Machine-learning estimates

When a film of orthorhombic Y3GaO6(110) on orthorhombic TaVO5(100) is calculated with ML-r²SCAN+rVV10, the shortest distance across is 1.97 Å.
We ran ML-r²SCAN+rVV10 on a film of α2-Ti3Al(10-10) on SnSe(100) [Pnma] and found that its shortest distance across is 2.50 Å.
We ran ML-r²SCAN+rVV10 on a film of cubic ScSb(100) on orthorhombic Sr2Nb2O7(010) and found that its shortest distance across is 2.08 Å.
We ran ML-r²SCAN+rVV10 on a film of fcc Cu(111) on tetragonal SnO2(101) and found that its shortest distance across is 1.93 Å.